These calculated values have been blurred a little, so none is exact

When an Y-for-Hf substitution next to a Zr-for-Hf substitution in m-HfO2 is calculated with approximate HSE06, the complex binding energy (isolated defects minus complex) for (Y_Hf-Zr_Hf)× formed from Y_Hf× + Zr_Hf× is 0.3 eV.
When an As-for-Si substitution next to a P-for-Si substitution in 4H-SiC in P63mc is calculated with approximate HSE06, the complex binding energy (isolated defects minus complex) for (As_Si-P_Si)•• formed from As_Si• + P_Si• is -0.19 eV.